Crystal & Symmetry & System & Method & Formation energy [eV] \\
\hline
monoclinic SnCdCu2Se3S & Cm, No. 8 & neutral Cu monovacancy, Cu-rich & ML-DFT (r2SCAN) & 0.44 \\